Approximate values: calculated results with some random noise added.

The value we adopt for the approximate HSE06 impurity energy in bulk Si₀.₅Ge₀.₅ relative to bulk silicon of substitutional Be on Ge or Si sites at the Si₀.₅Ge₀.₅/Si(110) interface (1.19×10¹⁴/cm²) (remark: the alloy is an ordered stand-in) is about -0.7 eV.
According to approximate r2SCAN, the dopant energy in bulk AlAs relative to bulk GaAs for beryllium substituted for aluminum or gallium at the interface between AlAs and the GaAs(001) substrate (1.56×10¹⁴/cm²) equals about 0.4 eV.
The approximate r2SCAN functional places the impurity energy in bulk Si₀.₅Ge₀.₅ relative to bulk silicon for substitutional Be on Ge or Si sites at the Si₀.₅Ge₀.₅/Si(111) interface (1.95×10¹⁴/cm²) (remark: the alloy is an ordered stand-in) at about -0.63 eV.
The entry for scandium substituted for aluminum or gallium at the interface between AlN and the GaN(0001) substrate (2.85×10¹⁴/cm²) records the approximate HSE06 dopant energy in bulk AlN relative to bulk GaN as -0.2 eV.
Checked the approximate r2SCAN dopant energy in bulk InAs relative to bulk GaSb for an interstitial copper atom at the interface of InAs grown on (001)-oriented GaSb (1.33×10¹⁴/cm²) and got about -0.20 eV.
